# Neural-network predictions for known or invented materials

We ran ML-r2SCAN meta-GGA on Al12PdY4 [Im-3m, No. 229] and found that its estimated electronic band gap is 0.00 eV.
We ran ML-r2SCAN with HSE06 band edges on a magnesium monovacancy in Ir3MgSb3Ta2 [Cc, No. 9] (remark: further charges may be stable) and found that its (0/-1) defect level above the top of the valence band is 0.07 eV.
We ran ML-r2SCAN with hybrid band edges on 4H-SiC covered by amorphous Sc0.6La0.4O1.5 (remark: a learned potential made the glass; this method failed a lab check) and found that its conduction band offset ΔE_c (positive if lower in 4H-SiC) is 0.39 eV.
When the (10-11) surface of MnP2 [P-3m1] is calculated with ML-rev-vdW-DF2, the work function φ is 5.22 eV.
When a Ta5B6 contact to InGaAs2(001) is calculated with ML-r2SCAN with HSE06 band edges (remark: this method failed a lab check), the φ_Bn is 0.00 eV.
When trigonal BaZnO2(01-12) covered by orthorhombic SrCaGe(100) is calculated with ML-r2SCAN+rVV10 with HSE06 band edges, the valence band offset ΔE_v (positive if lower in BaZnO2) is 2.99 eV.
When Mn on Mg's site in MgS [F-43m] is calculated with ML-r2SCAN with HSE06 band edges (remark: further charges may be stable), the (+1/0) defect level above the top of the valence band is 0.70 eV.
We ran ML-r2SCAN+rVV10 with HSE06 band edges on V(110) on KCl(001) (rock salt type) and found that its φ_Bn is 1.43 eV.
When a cubic Ir(110) contact to orthorhombic Ga2S3(001) is calculated with ML-r2SCAN+rVV10 with HSE06 band edges (remark: this method failed a lab check), the φ_Bn is 0.87 eV.
We ran ML-r2SCAN with hybrid band edges on 4H-SiC covered by amorphous Sc0.6Ge0.4O1.7 (remark: a learned potential made the glass; this method failed a lab check) and found that its conduction band offset ΔE_c (positive if lower in 4H-SiC) is 0.58 eV.
When a gadolinium-for-zinc substitution in P2SnZn [I-42d, No. 122] is calculated with ML-HSE06 hybrid DFT (remark: further charges may be stable; 4f levels left out), the (+1/0) defect level above the top of the valence band is 1.63 eV.
When MgCaSe2 [P4/nmm] is calculated with ML-r2SCAN+rVV10, the hole effective mass m_p* is 0.83 mₑ.
When Ba16Al7TiMo8O48 [Fmm2] is calculated with ML-r2SCAN+U, the B_0 is 167 GPa.
We ran ML-r2SCAN meta-GGA on Co7HfNb2RuV [P4, No. 75] and found that its B_0 is 199 GPa.
When LuCo2B2 [I4/mmm] is calculated with ML-r2SCAN meta-GGA, the r2SCAN plasma frequency is 4.74 eV.
We ran ML-r2SCAN meta-GGA on the (20-21) surface plane of CuP2Zr4 [P63/mmc, No. 194] and found that its surface energy is 1.70 J m⁻².